Estimated by a model fitted to DFT

Crystal  Method  Remark  Separation work [J m⁻²]
Ti2AlN(0001) deposited on AlSb(111)B  surrogate r2SCAN+rVV10  this method failed a lab check: work of separation  3.32
Ni2In3(0001) deposited on Rb2PtCl6(111)  surrogate r2SCAN+rVV10  this method failed a lab check: work of separation  0.55
WC(10-11) deposited on InSb(110)  surrogate r2SCAN+rVV10  this method failed a lab check: work of separation  1.95
Pm-3m TbHg(100) on Cmcm YSi(001)  surrogate r2SCAN+rVV10  -  2.14
Na2Se(111) deposited on Sr2PdO3(001)  surrogate r2SCAN+rVV10  -  0.69
Y5Ge3(0001) deposited on RbDyS2(0001)  surrogate r2SCAN+rVV10  this method failed a lab check: work of separation  1.08
TiGe2(010) deposited on MnF2(101)  surrogate r2SCAN+rVV10  this method failed a lab check: work of separation  0.74
1T'-MoTe2(001) deposited on CoSn2(100)  surrogate r2SCAN+rVV10  -  0.58
AlB2-type YSi2(10-10) deposited on Ba2ZnO3(001)  surrogate r2SCAN+rVV10  this method failed a lab check: work of separation  1.29
ZrSi(001) deposited on TiAl(101)  surrogate r2SCAN+rVV10  -  3.29
CuAlS2(110) deposited on CaCN2(01-12)  surrogate r2SCAN+rVV10  -  1.16
ScB12(110) deposited on RbLuO2(10-14)  surrogate r2SCAN+rVV10  this method failed a lab check: work of separation  1.5
Ni(100) deposited on NdCd(110)  surrogate r2SCAN+rVV10  -  3.38
NbIr(110) deposited on BiOCl(001)  surrogate r2SCAN+rVV10  this method failed a lab check: work of separation  1.05
MoB2(01-12) deposited on LaS(100)  surrogate r2SCAN+rVV10  -  2
Pd(110) deposited on hexagonal CdS(11-20)  surrogate r2SCAN+rVV10  this method failed a lab check: work of separation  1.96